Machine-learning estimates for known or invented materials.

| Formula | Space group | Theory | Result |
|---|---|---|---|
| Mg3Ti4Sn | Pmmm, No. 47 | ML-r2SCAN | reflectance (450 nm) 52.2 % |
| Ba3AlSi3 | Imm2, No. 44 | ML-r2SCAN | mean sound speed 2.80 km/s |
| Sr7V7Ga7Sn5Rh2 | P4/mmm, No. 123 | ML-r2SCAN | interband ε2 (1 eV) 21.3 |
| Al2PuAmO6 | P312 | ML-r2SCAN | interband ε2 (0.75 eV) 2.72 |
| MgRuO3 | R-3m, No. 166 | ML-r2SCAN | distance to the next conduction band of its spin 0.03 eV |
| Li4Sr3Ti2N6 | C2/m | ML-r2SCAN | vibrational free energy (298 K) 38 meV/atom |
| ZnInCrSe4 | Imma, No. 74 | ML-r2SCAN and PBEsol+U | reflectance below the gap 0.284 |
| GeZrPd | Fmmm | ML-r2SCAN | permittivity at 633 nm (ε2) 22.7 |
| BaCa2SbN | Pbcm, No. 57 | ML-r2SCAN+rVV10 | predicted gap slope with log volume 2.08 eV |
| K2U2O7 | P21/c, No. 14 | ML-r2SCAN with spin–orbit coupling | valence spin splitting coefficient α 0.0000 eV Å |
| CsFe2Cl8 | C2/m | ML-r2SCAN+U+rVV10 | resistivity times mean free path along worst axis 630 ×10⁻¹⁶ Ω m² |
| PdGa5Si | P4/mmm, No. 123 | ML-r2SCAN | unscreened plasma energy of free electrons 7.65 eV |
| Sr3Hf3Mn2Pd2Au10 | P4/nmm, No. 129 | ML-r2SCAN | width of hyperbolic range 0.000 eV |
| Nb6FeP | Amm2, No. 38 | ML-r2SCAN | least unscreened plasma energy over polarisations 2.23 eV |
| GeI2F2 | C2/c | ML-r2SCAN+rVV10 shifted to the HSE06 gap | birefringence at 589 nm 0.32 |
| (B2H10N2)Br2 | C2/m, No. 12 | ML-r2SCAN with spin–orbit coupling | valence spin splitting coefficient α 0.0000 eV Å |